As2H2InNaSr2 (P-4m2, No. 115) / ML-DFT-r2SCAN / K0: 37.3 GPa